formula, symmetry, method, spin polarisation of current [%]
CoRh2InB, P4/mmm, ML-r²SCAN, 4